Estimated by a model fitted to DFT

| crystal | symmetry | system | functional | remark | result |
|---|---|---|---|---|---|
| monoclinic Ga2O3 | - | Ta atom occupying a Ga lattice site adjacent to an In atom occupying a Ga lattice site (Ta_Ga–In_Ga) | ML-estimated HSE | shallow levels aren't counted | (+/0) CTL above the VBM 3.82 eV |
| h-BN | - | Zr atom occupying a B lattice site adjacent to a Mg atom occupying a B lattice site (Zr_B–Mg_B) | estimated HSE | shallow levels aren't counted | (2+/+) CTL above the VBM 0.46 eV |
| gallium antimonide GaSb | - | Ga monovacancy adjacent to a Li atom occupying a Ga lattice site (V_Ga–Li_Ga) | estimated HSE | shallow levels aren't counted | (2−/3−) CTL above the VBM 0.29 eV |
| tetragonal SrTiO3 | - | Si atom occupying a Sr lattice site adjacent to an Al atom occupying a Sr lattice site (Si_Sr–Al_Sr) | ML-HSE | shallow levels aren't counted | (3+/+) CTL above the VBM 3.02 eV |
| beta-Si3N4 | - | Sn atom occupying a Si lattice site adjacent to a Ga atom occupying a Si lattice site (Sn_Si–Ga_Si) | estimated HSE | shallow levels aren't counted | (−/3−) CTL above the VBM 4.68 eV |
| HfO2 | Pca21 | W on Hf's site next to a vacancy of O | estimated HSE | shallow levels aren't counted | (4−/6−) CTL above the VBM 5.83 eV |
| gallium arsenide GaAs | - | interstitial F adjacent to a Si atom occupying an As lattice site (F_i–Si_As) | ML-HSE | shallow levels aren't counted | (0/2−) CTL above the VBM 0.81 eV |
| monoclinic indium gallium zinc oxide InGaZnO4 | #10 | Na atom occupying a Zn lattice site adjacent to a B atom occupying a Ga lattice site (Na_Zn–B_Ga), ordered alloy | estimated HSE | shallow levels aren't counted | (0/−) CTL above the VBM 0.81 eV |
| θ-Al2O3 | #12 | interstitial Ni adjacent to a Zn atom occupying an Al lattice site (Ni_i–Zn_Al) | surrogate HSE | shallow levels aren't counted | (+/0) CTL above the VBM 2.85 eV |
| 2H-WSe2 | - | Sn atom occupying a W lattice site adjacent to a Na atom occupying a W lattice site (Sn_W–Na_W) | surrogate HSE | shallow levels aren't counted | (+/0) CTL above the VBM 0.02 eV |
| 3C-SiC | F-43m | Ga on Si's site next to Zr on Si's site | estimated HSE | shallow levels aren't counted | (0/−) CTL above the VBM 0.28 eV |
| rhombohedral LaAlO3 | R-3c | C on O's site next to Ca on La's site | ML-HSE | shallow levels aren't counted | (5+/3+) CTL above the VBM 2.05 eV |
| α-quartz SiO2 | #154 | S atom occupying an O lattice site adjacent to a Cu atom occupying a Si lattice site (S_O–Cu_Si) | ML-HSE | shallow levels aren't counted | (3+/2+) CTL above the VBM 0.56 eV |
| sphalerite (ZnS) | - | Zr atom occupying a Zn lattice site adjacent to an As atom occupying a S lattice site (Zr_Zn–As_S) | estimated HSE | shallow levels aren't counted | (0/−) CTL above the VBM 2.82 eV |
| 2H-WS2 | #194 | W monovacancy adjacent to a Be atom occupying a W lattice site (V_W–Be_W) | ML-HSE | shallow levels aren't counted | (2−/3−) CTL above the VBM 1.24 eV |
| magnesium oxide MgO | - | Sr atom occupying a Mg lattice site adjacent to a Li atom occupying a Mg lattice site (Sr_Mg–Li_Mg) | ML-predicted HSE | shallow levels aren't counted | (+/0) CTL above the VBM 0.45 eV |
| monoclinic ordered Hf0.5Zr0.5O2 | #7 | interstitial C adjacent to an Ag atom occupying a Zr lattice site (C_i–Ag_Zr), ordered alloy | estimated HSE | shallow levels aren't counted | (+/−) CTL above the VBM 3.67 eV |
| diamond (C) | - | Ge–vacancy pair (V_C–Ge_C) | ML-predicted HSE | shallow levels aren't counted | (−/2−) CTL above the VBM 3.04 eV |
| indium phosphide InP | - | Ga atom occupying a P lattice site adjacent to a B atom occupying an In lattice site (Ga_P–B_In) | estimated HSE | shallow levels aren't counted | (2+/+) CTL above the VBM 0.21 eV |
| gallium phosphide GaP | - | Ga monovacancy adjacent to a Cl atom occupying a P lattice site (V_Ga–Cl_P) | ML-estimated HSE | shallow levels aren't counted | (+/0) CTL above the VBM 0.28 eV |
| hafnon (HfSiO4) | - | W atom occupying a Hf lattice site adjacent to a P atom occupying a Si lattice site (W_Hf–P_Si) | estimated HSE | shallow levels aren't counted | (5−/6−) CTL above the VBM 7.23 eV |
| bixbyite In2O3 | Ia-3 | As on In's site next to interstitial C | ML-predicted HSE | shallow levels aren't counted | (6+/4+) CTL above the VBM 0.58 eV |
| bromellite (BeO) | - | interstitial K adjacent to a Re atom occupying a Be lattice site (K_i–Re_Be) | ML-estimated HSE | shallow levels aren't counted | (0/−) CTL above the VBM 7.74 eV |
| gallium nitride GaN | - | Sr atom occupying a Ga lattice site adjacent to a Li atom occupying a Ga lattice site (Sr_Ga–Li_Ga) | ML-predicted HSE | shallow levels aren't counted | (0/2−) CTL above the VBM 1.38 eV |